ML estimates for known or invented materials (not calculations)

ML-r²SCAN run on C₄CuFe₈Ga₂Y (space group I-42m) finished: unscreened intraband plasma energy = 1.79 eV
ML-r²SCAN+rVV10 run on Y3SbTe2 (space group P-3m1) finished: unscreened intraband plasma energy = 4.84 eV
ML-r²SCAN run on Au₂FeMg₃ (space group P4/nbm) finished: unscreened intraband plasma energy = 6.21 eV
ML-r²SCAN run on PtTlSb (space group F-43m) finished: unscreened intraband plasma energy = 5.09 eV
ML-r²SCAN run on Ag₂GeMgSc₃Y₂₁ (space group P-3m1) finished: unscreened intraband plasma energy = 1.42 eV
ML-r²SCAN run on B₄HfV₂ (space group Immm) finished: unscreened intraband plasma energy = 3.29 eV
ML-r²SCAN run on CPd₆Zn₅ (space group Immm) finished: unscreened intraband plasma energy = 4.66 eV
ML-r²SCAN run on Ga₄Ir₂La₃ (space group C2/m) finished: unscreened intraband plasma energy = 3.02 eV
ML-r²SCAN run on Cu₃N₄NiZr₂ (space group P-4m2) finished: unscreened intraband plasma energy = 2.85 eV
ML-r²SCAN run on VTaCr (space group Imma) finished: unscreened intraband plasma energy = 4.14 eV
ML-r²SCAN run on AuHf₄PY₂ (space group R-3m) finished: unscreened intraband plasma energy = 2.44 eV
ML-r²SCAN run on TiGe (space group P63/mmc) finished: unscreened intraband plasma energy = 2.47 eV
ML-r²SCAN run on AuC₄Ti₆ (space group Cmcm) finished: unscreened intraband plasma energy = 2.77 eV
ML-r²SCAN run on AgAuMg₆ (space group P-6m2) finished: unscreened intraband plasma energy = 6.48 eV
ML-r²SCAN run on LaMgGaCu (space group R3m) finished: unscreened intraband plasma energy = 3.81 eV
ML-r²SCAN run on Fe₅InSn (space group C2/c) finished: unscreened intraband plasma energy = 4.65 eV
ML-r²SCAN run on NiPdSiZr (space group F-43m) finished: unscreened intraband plasma energy = 3.54 eV
ML-r²SCAN run on Zr4RhSi (space group I422) finished: unscreened intraband plasma energy = 2.88 eV
ML-r²SCAN run on Au₂K₂Zr (space group P6₃cm) finished: unscreened intraband plasma energy = 1.85 eV
ML-r²SCAN run on CuHo₆PPo₂Te₂ (space group C2/c) finished: unscreened intraband plasma energy = 2.35 eV
ML-r²SCAN run on MnNi₂Y (space group P4/mmm) finished: unscreened intraband plasma energy = 4.24 eV
ML-r²SCAN run on Ir₄O₄Sc₃V₉ (space group Pm-3m) finished: unscreened intraband plasma energy = 2.28 eV
ML-r²SCAN run on CoCuInNi₅ (space group P-6m2) finished: unscreened intraband plasma energy = 5.05 eV
ML-r²SCAN run on Ta2Ru5Pt (space group I4/mmm) finished: unscreened intraband plasma energy = 6.54 eV
ML-r²SCAN run on OPSc₃Tl (space group P-3) finished: unscreened intraband plasma energy = 2.57 eV
ML-r²SCAN run on Ga₂S₃Ti₅ (space group R-3m) finished: unscreened intraband plasma energy = 2.53 eV
ML-r²SCAN run on GaLa₄Zn₃ (space group Pmm2) finished: unscreened intraband plasma energy = 2.61 eV
ML-r²SCAN run on As₂Fe₅RbSe₂Te₄ (space group Cmmm) finished: unscreened intraband plasma energy = 1.59 eV
ML-r²SCAN run on Sr2Au4Ge3As (space group P-4m2) finished: unscreened intraband plasma energy = 4.34 eV
ML-r²SCAN run on BaSrMg12Ga4Ag4 (space group C222) finished: unscreened intraband plasma energy = 3.48 eV
ML-r²SCAN run on Al₃Ca₂Ge₄Ti (space group P-4m2) finished: unscreened intraband plasma energy = 3.78 eV
ML-r²SCAN run on Ag2KSnTe4 (space group I-42m) finished: unscreened intraband plasma energy = 2.34 eV